## CaInRh (P1)
ML-DFT (r2SCAN) results
interband ε2 (1 eV): 32

## NiAuSb2 (P-3m1)
ML-DFT (r2SCAN) results
interband ε2 (1 eV): 43

## MgOsAg₂ (P4/mmm, #123)
ML-DFT (r2SCAN) results
interband ε2 (1 eV): 32

## V2RuPt (I4/mmm)
ML-DFT (r2SCAN) results
interband ε2 (1 eV): 40

## AgPtGa₂ (P4/mmm, #123)
ML-DFT (r2SCAN) results
interband ε2 (1 eV): 24

## Mo₆WPt (I4/mmm, #139)
ML-DFT (r2SCAN) results
interband ε2 (1 eV): 61

## CoCu3In4 (P4/mmm)
ML-DFT (r2SCAN) results
interband ε2 (1 eV): 37

## Sr₈Dy₅Ge₃C₆ (P-4m2, #115)
ML-DFT (r2SCAN) results
interband ε2 (1 eV): 10

## Ag₄Ga₂Fe (P-1, #2)
ML-DFT (r2SCAN) results
interband ε2 (1 eV): 46

## W₃CSe₃ (P2₁/m, #11)
ML-DFT (r2SCAN) results
interband ε2 (1 eV): 16

## Zn₃RhPd₂In₃ (P-62m, #189)
ML-DFT (r2SCAN) results
interband ε2 (1 eV): 38

## Sc₃TiFe₂Co₆C₈ (Fmmm, #69)
ML-DFT (r2SCAN) results
interband ε2 (1 eV): 29

## YIrNiP₂ (I-4m2, #119)
ML-DFT (r2SCAN) results
interband ε2 (1 eV): 35

## GaVIr₂ (P4/mmm, #123)
ML-DFT (r2SCAN) results
interband ε2 (1 eV): 28

## Sc2Fe8Ge4C (C2/m)
ML-DFT (r2SCAN) results
interband ε2 (1 eV): 36

## CaRhAs (Cmcm)
ML-DFT (r2SCAN) results
interband ε2 (1 eV): 22

## Nd2RhZn2 (C2/m)
ML-DFT (r2SCAN) results
interband ε2 (1 eV): 42

## La5Te5S2 (C2/m)
ML-r²SCAN+rVV10 results
interband ε2 (1 eV): 3.0

## Ca₂Ge₄AuSi₃ (P-4m2, #115)
ML-DFT (r2SCAN) results
interband ε2 (1 eV): 24

## HfFe₂Sn₂ (I4/mmm, #139)
ML-DFT (r2SCAN) results
interband ε2 (1 eV): 34

## LaPdSc₂Al₄ (R-3m, #166)
ML-DFT (r2SCAN) results
interband ε2 (1 eV): 35

## O₄CrZn₃ (P4/mmm, #123)
ML-DFT (r2SCAN) results
interband ε2 (1 eV): 1.6

## Ce₃ScB₈Mo₄ (Amm2, #38)
ML-DFT (r2SCAN) results
interband ε2 (1 eV): 41

## Sc₅Ga₄ (P6₃/mcm, #193)
ML-DFT (r2SCAN) results
interband ε2 (1 eV): 44

## Ba₂Zn₃TlF₁₂ (R-3m, #166)
ML-DFT (r2SCAN) results
interband ε2 (1 eV): 0.14

## YPt₂GaSi (P4/nmm, #129)
ML-DFT (r2SCAN) results
interband ε2 (1 eV): 30

## Pd₄PtSb (C2/m, #12)
ML-DFT (r2SCAN) results
interband ε2 (1 eV): 47

## NiPd₅B₄ (C2/m, #12)
ML-DFT (r2SCAN) results
interband ε2 (1 eV): 26

## AuZnSn₂ (R3m, #160)
ML-DFT (r2SCAN) results
interband ε2 (1 eV): 45

## IrPtBe₂ (Fm-3m, #225)
ML-DFT (r2SCAN) results
interband ε2 (1 eV): 14

## La₂TaCu₃ (P-3m1, #164)
ML-DFT (r2SCAN) results
interband ε2 (1 eV): 37

## TiIn4 (Im-3m)
ML-DFT (r2SCAN) results
interband ε2 (1 eV): 32